# Learned estimates of DFT results for known or invented materials

1. glassy Ta2O5-SiO2-TiO2-Y2O3 (molar ratio 31.3:43.5:20.4:4.8): an ML model of a learned potential mass density (ρ) 4.90 g cm⁻³
2. bcc Mo, Hf at infinite dilution: ML-r2SCAN meta-GGA enthalpy of solution from the pure element -0.46 eV
3. In (101) in contact with PbWO4 (001) (scheelite type): ML-r2SCAN+rVV10 with HSE06 band edges ΦBn 0.95 eV
4. P2_1/c Ag2SiS3 (001)/Pnma YScO3 (100) interface: ML-r2SCAN+rVV10 (remark: this method failed a lab check) separation work 0.75 J m-2
5. glassy Te44Zn33Si23: ML-r2SCAN with HSE06's shift (remark: a learned potential made the glass; this method failed a lab check) predicted optical band gap Eg from the Tauc plot 1.37 eV
6. In2I3Br3 in P6/mmm: ML-r2SCAN meta-GGA electronic part of the relative permittivity (εel) 4.04
7. CaSnO3/PbZr0.25Ti0.75O3, (001) orientation, at the in-plane lattice constant of SrTi0.75Ge0.25O3: an ML model of a dielectric-dependent hybrid + spin-orbit coupling (remark: this method failed a lab check) conduction-band edge of PbZr0.25Ti0.75O3 above that of CaSnO3 -0.90 eV
8. orthorhombic GeSe in Cmc2_1: ML-r2SCAN and r2SCAN+rVV10 total (electronic + ionic) dielectric constant 18.4
9. trigonal Co3Ge2O5(OH)4 (10-10) in P31m: ML-r2SCAN+U+rVV10 IP 5.54 eV
10. Co3Zn in Pm-3m, (310) surface: ML-RPBE E_ads(O) from RPBE -0.18 eV
11. cubic Nb in Im-3m, Ti at infinite dilution: ML-r2SCAN meta-GGA enthalpy of solution from the pure element 0.20 eV
12. Ba3SbN in Pm-3m: ML-r2SCAN+rVV10 (remark: without LO-TO splitting) maximum zone-center phonon frequency (no LO-TO splitting) 213 cm⁻¹
13. Pm-3m Mg3NF3 (100)/Fm-3m Ba2MgWO6 (110) heterointerface, fit 2: ML-r2SCAN+rVV10 with HSE06 band edges valence-band edge of Mg3NF3 above that of Ba2MgWO6 1.17 eV
14. Y2Zn2Al in Immm: ML-r2SCAN meta-GGA formation enthalpy -0.45 eV per atom
15. monoclinic Pb3GeO5 in P2_1, chlorine incorporated on the oxygen sublattice (Cl(O)): ML-r2SCAN with HSE06 band edges (remark: further charges may be stable) (0/+1) thermodynamic transition level above the valence band edge 3.10 eV
16. tetragonal BaLa2PdO5 in P4/mbm, bromine incorporated on the oxygen sublattice (Br(O)): ML-r2SCAN with HSE06 band edges (remark: further charges may be stable) (-1/0) thermodynamic transition level above the valence band edge 3.18 eV